- Al4Ga2IrLa in P4/mmm: ML-r²SCAN magnetisation 0.025 T